Estimated by a model fitted to DFT

When tetragonal TaP(101) deposited on defect chalcopyrite ZnIn₂Se₄(100) is calculated with surrogate r2SCAN+rVV10 (remark: this method failed a lab check: work of separation), the work of separation is 1.88 J/m².